Properties predicted by machine learning.

| formula | symmetry | theory | bulk modulus K [GPa] |
|---|---|---|---|
| Rb₃Ba₂B₉P₈ | C2, monoclinic | ML-r2SCAN+rVV10 | 43 |